Crystal; Symmetry; Theory; E_f [eV/atom]
Sr2Nb2O5; I4/mmm, #139; ML-DFT-r2SCAN; -2.8